## Ca3SO6 in R-3
ML-DFT-r2SCAN results
r2SCAN-calculated ε_inf: 3.09